# ML estimates for known or invented materials

Ge0.28125Si0.71875/Si0.4375Ge0.46875Sn0.09375 heterojunction, coherently strained to (001)-oriented Si0.75Ge0.25 / ML-HSE06+SOC (remark: this method failed a lab check) / hole barrier from the first layer into the second -0.53 eV
GaSb0.75As0.25/In0.375Al0.625As0.8125Sb0.1875 heterojunction, coherently strained to (110)-oriented GaSb / ML-HSE06+SOC (remark: this method failed a lab check) / hole barrier from the first layer into the second 0.54 eV
InP/Al0.4375In0.5625As heterojunction, coherently strained to (001)-oriented InAs / ML-HSE06+SOC (remark: this method failed a lab check) / hole barrier from the first layer into the second -0.15 eV
In0.375Al0.625P0.9375Sb0.0625/In0.25Al0.75As0.3125P0.6875 heterojunction, coherently strained to (001)-oriented AlP / ML-HSE06+SOC (remark: this method failed a lab check) / hole barrier from the first layer into the second 0.21 eV
In0.5Al0.0625Ga0.4375As/AlAs heterojunction, coherently strained to (001)-oriented InP / ML-HSE06+SOC (remark: this method failed a lab check) / hole barrier from the first layer into the second 0.36 eV
In0.25Ga0.75As0.25Sb0.75/In0.125Ga0.875As0.125Sb0.875 heterojunction, coherently strained to (110)-oriented Ge / ML-HSE06+SOC (remark: this method failed a lab check) / hole barrier from the first layer into the second -0.05 eV
Ga0.75In0.25Sb/Al0.9375Ga0.0625As0.1875Sb0.8125 heterojunction, coherently strained to (110)-oriented GaSb / ML-HSE06+SOC (remark: this method failed a lab check) / hole barrier from the first layer into the second 0.61 eV
In0.6875Al0.3125As0.75Sb0.25/CdS0.25Se0.625Te0.125 heterojunction, coherently strained to (001)-oriented GaSb / ML-HSE06+SOC (remark: this method failed a lab check) / hole barrier from the first layer into the second 0.82 eV
AlSb0.1875P0.8125/In0.25Ga0.75As0.375P0.625 heterojunction, coherently strained to (001)-oriented GaAs / ML-HSE06+SOC (remark: this method failed a lab check) / hole barrier from the first layer into the second -0.19 eV
In0.6875Ga0.3125As0.75Sb0.25/In0.25Al0.75As0.75Sb0.25 heterojunction, coherently strained to (110)-oriented InP / ML-HSE06+SOC (remark: this method failed a lab check) / hole barrier from the first layer into the second 0.49 eV
AlP0.6875As0.3125/Ga0.625Al0.375As heterojunction, coherently strained to (110)-oriented Ge / ML-HSE06+SOC (remark: this method failed a lab check) / hole barrier from the first layer into the second -0.60 eV
In0.5Al0.375Ga0.125As/Ga0.25Al0.75Sb heterojunction, coherently strained to (110)-oriented GaSb / ML-HSE06+SOC (remark: this method failed a lab check) / hole barrier from the first layer into the second -0.39 eV